Estimated by a model fitted to DFT

According to ML-predicted HSE06, B occupying one N site and interstitial Ni side by side in h-BN (remark: shallow levels aren't counted) has a thermodynamic -1/-2 level above the valence band of 5.08 eV.
At the ML-predicted HSE06 level, Sb substituting for Si in the first coordination shell of a single O interstitial in quartz (SiO2) [P3221] shows a pair binding energy at total charge -3 of -0.67 eV.
At the ML-estimated HSE06 level, the Sn_Al-Na_i pair in wurtzite AlN shows a complex binding energy for total charge -1 of 1.21 eV.
At the estimated r2SCAN level, P migration by the interstitial mechanism in Ge [Fd-3m] (diamond-cubic, charge 0) shows a diffusion barrier of 0.68 eV.
At the ML-estimated HSE06 level, a single Li atom replacing La as a nearest neighbour of the Si-on-O substitution in rhombohedral LaAlO3 [R-3c] shows an equilibrium binding energy at the valence band's top of 2.9 eV.
At the ML-estimated HSE06 level, Cl on N's site next to interstitial Mn in hexagonal GaN shows a charge-conserving binding energy for Cl_N(0) + Mn_i(0) → Cl_N–Mn_i(0) of 0.4 eV.
At the ML-HSE06 level, a nearest-neighbor pair of Y at a Hf site and S at an O site in monoclinic HfO2 (remark: shallow levels aren't counted) shows a +3/+1 thermodynamic level (from VBM) of 1.7 eV.
At the ML-r2SCAN level, Au interstitial, q = 0 in Si3N4 (β-phase) shows a kinetic barrier to long-range diffusion of 0.25 eV.
At the ML-estimated r2SCAN level, the +3 state of Co_Si–V_Si pair in SiC [P63mc] (4H) shows a migration barrier of 5.26 eV.
At the surrogate HSE06 level, the nearest-neighbour configuration of an interstitial Cr atom and substitutional N on the C site in diamond shows a complex binding energy for total charge +1 of 3.08 eV.
According to ML-HSE06, P on O's site next to interstitial Na in α-Al2O3 has a reaction energy gain for P_O(+1) + Na_i(+1) → P_O–Na_i(+2) of 0.04 eV.
At the estimated HSE06 level, B on La's site next to Mg on La's site in hexagonal La2O3 shows a binding energy evaluated at mid-gap of 0.28 eV.
According to ML-predicted r2SCAN, Fe_Mg with a neighbouring V_Mg [0] in rock-salt MgO has a long-range migration barrier of 2.66 eV.
At the surrogate HSE06 level, Cu on Ga's site next to interstitial Li in β-Ga2O3 shows a binding energy associated with Cu_Ga(0) + Li_i(+1) → Cu_Ga–Li_i(+1) of 0.4 eV.
At the ML-estimated HSE06 level, one Y atom in place of a host Zn atom and substitutional Sn on the Zn site side by side in wurtzite ZnO shows a binding energy for Sn_Zn(+1) + Y_Zn(+1) + e⁻ → Sn_Zn–Y_Zn(+1) of -0.03 eV.
According to surrogate HSE06, Be on the Si sublattice next to a single Cl interstitial in zircon-type ZrSiO4 (remark: shallow levels aren't counted) has a -2/-3 level relative to the VBM of 5.08 eV.